Surrogate-model predictions

Within surrogate r²SCAN+rVV10, tetragonal La2Pd2O5(110)/cubic MgAl2O4(111) is found to have a separation work of 2.9 J/m2.
orthorhombic HfSi2(010)/orthorhombic antiperovskite Sr3SiO(010) was studied in surrogate r²SCAN+rVV10 (remark: this method failed a lab check: work of separation), where its separation work equals 1.6 J/m2.